Surrogate-model predictions

formula & functional & ideal work of separation [J/m2] \\
\hline
fcc Al(110)/C15 MgCu$_{2}$(110) stack & surrogate r²SCAN+rVV10 & 3.12 \\
hexagonal WS$_{2}$(0001)/orthorhombic MgB$_{4}$(100) stack & surrogate r²SCAN+rVV10 & 0.47 \\